Machine-learning estimates, not calculations

1. rutile germanium(IV) oxide, zirconium–arsenic complex (Zr_Ge–As_Ge): surrogate DFT-HSE06 complex binding energy (As_Ge⁺¹ + Zr_Ge⁰ ⇌ (As_Ge-Zr_Ge)⁺¹, positive if bound) 0.12 eV
2. alpha-gallium mononitride, sodium–oxygen complex (Na_i–O_N): estimated DFT-HSE06 complex binding energy (neutral defects, positive if bound) -0.22 eV
3. ZnTe (space group F-43m), Ta on Zn's site next to interstitial Cl: ML-DFT-HSE06 complex binding energy (neutral defects, positive if bound) 1.94 eV
4. magnesium monoxide (space group Fm-3m), nitrogen–phosphorus complex (N_i–P_O): estimated DFT-HSE06 complex binding energy (P_O⁻¹ + N_i⁻¹ ⇌ (P_O-N_i)⁻², positive if bound) -0.14 eV
5. elemental silicon-I, lithium–silver complex (Li_i–Ag_Si): surrogate DFT-HSE06 (remark: shallow levels aren't counted) Ec − ε(+1/0) 0.78 eV
6. α-quartz silicon(IV) oxide (space group P3221), zinc–sulfur complex (Zn_Si–S_O): surrogate DFT-HSE06 (remark: shallow levels aren't counted) ε(−1/−2) − Ev 4.3 eV
7. α-aluminum(III) oxide, germanium–boron complex (Ge_Al–B_Al): estimated DFT-HSE06 (remark: shallow levels aren't counted) Ec − ε(+2/+1) 7.7 eV
8. β-trisilicon tetranitride, iron–zirconium complex (Fe_i–Zr_Si): surrogate DFT-HSE06 complex binding energy (neutral defects, positive if bound) 0.66 eV
9. zinc-blende indium monophosphide (space group F-43m), germanium–arsenic complex (Ge_In–As_P): ML-predicted DFT-HSE06 complex binding energy (As_P⁰ + Ge_In⁺¹ ⇌ (As_P-Ge_In)⁺¹, positive if bound) 0.09 eV
10. monoclinic HfO2 (space group P21/c), Sn on Hf's site next to interstitial C: estimated DFT-HSE06 (remark: shallow levels aren't counted) ε(+2/+1) − Ev 2.96 eV
11. 4H-carborundum (space group P63mc), germanium–arsenic complex (Ge_Si–As_C): ML-estimated DFT-HSE06 complex binding energy (neutral defects, positive if bound) -0.09 eV
12. hexagonal lanthanum sesquioxide, silicon–carbon complex (Si_La–C_La): surrogate DFT-HSE06 complex binding energy (C_La⁺³ + Si_La⁺¹ ⇌ (C_La-Si_La)⁺⁴, positive if bound) 0.82 eV